Machine-learning estimates, not calculations

Compound  Functional  Work of separation [J/m²]
Im-3m W(110) deposited on P6_3/mmc Lu(10-10)  surrogate r2SCAN+rVV10  3.91
I4/mmm Mn2Au(103) deposited on C2/m CuAl(11-2)  surrogate r2SCAN+rVV10  2.54
I4/mmm WSi2(101) deposited on P-6m2 WC(10-10)  surrogate r2SCAN+rVV10  3.77
Cmcm ZrSi(001) deposited on I4/mcm W2B(101)  surrogate r2SCAN+rVV10  4.59